Ta7Rh3N2 (space group Cmmm, orthorhombic)
functional: ML-DFT-r2SCAN
plasma frequency: 3.4 eV